Estimates for ideal, clean interfaces

## K2SnCl6 (100) on NaF (100)
surrogate r2SCAN+rVV10 results
work of separation: 0.19 J/m²